# Properties predicted by machine learning for known or invented materials (not first-principles results)

| crystal | symmetry | case | functional | remark | result |
|---|---|---|---|---|---|
| NiAl(110) on CeO2(111) (fluorite structure) | - | - | ML-r2SCAN+rVV10 with HSE06 band edges | - | φ$_{Bn}$ 0.73 eV |
| amorphous B79N16O5 at 2.279 g/cm³ | - | - | ML-r2SCAN+rVV10 | a learned potential made the glass | E 267 GPa |
| Zr$_6$GaC$_4$ | Cmcm | (131) surface plane | ML-RPBE | - | C adsorption energy (RPBE) 1.11 eV |
| Y$_2$Ga$_3$Au$_2$ | P$\bar{3}$m1 | - | ML-DFT-r2SCAN | - | incompressibility 94 GPa |
| amorphous Si42Se30Te28 | - | - | an ML model of a learned potential | - | specific mass 3.59 g/cm³ |
| BaMn$_8$O$_{16}$ | P2/c | - | ML-r2SCAN+U | - | conduction-band effective mass 6.4 mₑ |
| Y$_2$Ni$_2$Bi | Immm | - | ML-r2SCAN, quasi-harmonic to first order | - | r²SCAN orientation-averaged coefficient of linear thermal expansion at 300 K 13.9 10⁻⁶/K |
| amorphous Hf$_{0.51}$Al$_{0.27}$Ti$_{0.13}$Y$_{0.09}$O$_x$ | - | - | ML-r2SCAN+rVV10 | a learned potential made the glass | E 145 GPa |
| crystalline TaN on amorphous HfSiO4 with 7 O/nm² between them | - | - | ML-DFT-r2SCAN | a learned potential made the glass | unrelaxed work of adhesion 2.44 J/m2 |
| Zr5Ge3 on diamond(001) | - | - | ML-r2SCAN with HSE06 band edges | this method failed a lab check | φ$_{Bn}$ 3.97 eV |
| Sr$_3$Ti$_4$Co$_2$O$_{13}$ | C2 | - | ML-r2SCAN+U | - | conduction-band effective mass 2.20 mₑ |
| amorphous ZnSiO$_x$ (Zn:Si = 82:18) | - | - | ML-r2SCAN+rVV10 | a learned potential made the glass | gravimetric density 4.83 g/cm³ |
| film of Ta$_3$Au on Si(001), with segregated B | - | - | ML-r2SCAN with HSE06 band edges | this method failed a lab check | φ$_{Bn}$ 0.39 eV |
| InSbSi$_2$Te$_6$ | R3 | - | ML-DFT-HSE06 | - | estimated band-gap energy 1.08 eV |
| Al$_3$Sc(111) in contact with MgWO$_4$($\bar{1}$11) (wolframite type) | - | - | ML-r2SCAN+rVV10 with HSE06 band edges | - | φ$_{Bn}$ 0.54 eV |
| AlIO$_3$ | Pnma | - | ML-DFT-HSE06 | - | ion-clamped dielectric constant 4.35 |
| Ag$_4$FeVTe$_2$O$_{12}$ | P1 | - | ML-r2SCAN+U | - | estimated band-gap energy 0.92 eV |
| In | I4/mmm | dilute Pt solute | ML-DFT-r2SCAN | - | solution enthalpy referenced to the pure solute element -0.41 eV |
| NbAl$_4$Ge$_{24}$Pt$_{13}$ | P4/mmm | - | ML-DFT-r2SCAN | - | estimated band-gap energy 0.00 eV |
| Ti$_3$Ni$_2$Zn$_2$ | Cmmm | - | ML-DFT-r2SCAN | - | unscreened plasma frequency 3.15 eV |
| Mn$_2$Fe$_5$Al | P4/mmm | - | ML-DFT-r2SCAN | - | unscreened plasma frequency 3.99 eV |
| ScPd3 on diamond(110) | - | - | ML-r2SCAN with HSE06 band edges | this method failed a lab check | φ$_{Bn}$ 4.18 eV |
| InAl$_4$ | P$\bar{3}$ | (12$\bar{3}$0) surface plane | ML-DFT-r2SCAN | - | specific surface energy 0.63 J/m2 |
| β-Al$_{0.5}$In$_{0.5}$GaO$_3$–β-Ga$_2$O$_3$ heterointerface, coherently strained to (010)-oriented β-Al$_{1.25}$Ga$_{0.75}$O$_3$ | - | - | an ML model of a dielectric-dependent hybrid with spin–orbit coupling | this method failed a lab check | ΔE$_c$ (β-Ga$_2$O$_3$ relative to β-Al$_{0.5}$In$_{0.5}$GaO$_3$) 0.21 eV |
| Ca4SiO2 | Pnna | - | ML-DFT-r2SCAN | - | G-modulus 42.5 GPa |
| Sr$_4$Eu$_3$YO$_{10}$ | Cmcm | neutral oxygen vacancy, μ_O at the O-rich limit | ML-r2SCAN+rVV10 | - | defect formation enthalpy ΔH$_f$ 5.09 eV |
| Ti(0001) in contact with ZnTiO$_3$(0001) (ilmenite type) | - | - | ML-r2SCAN+rVV10 with HSE06 band edges | - | φ$_{Bn}$ 0.71 eV |
| Ba23B6 | Fm-3m | (331) surface | ML-DFT-r2SCAN | - | specific surface energy 0.31 J/m2 |
| amorphous HfTiScO$_x$ (Hf:Ti:Sc = 81:13:6) | - | - | ML-r2SCAN+rVV10 | a learned potential made the glass | formation energy -3.69 eV per atom |
| Co4RuAl5 | P4/mmm | - | ML-DFT-r2SCAN | - | estimated band-gap energy 0.00 eV |
| In$_{0.4375}$Al$_{0.3125}$Ga$_{0.25}$As–InP heterointerface, coherently strained to (110)-oriented InAs | - | - | ML-HSE06 with spin–orbit coupling | this method failed a lab check | ΔE$_c$ (InP relative to In$_{0.4375}$Al$_{0.3125}$Ga$_{0.25}$As) 0.08 eV |
| Mg$_3$Pd$_4$Sb | P$\bar{3}$m1 | (10$\bar{1}$0) surface plane | ML-DFT-r2SCAN | - | E$_{vac}$ − E$_F$ 4.13 eV |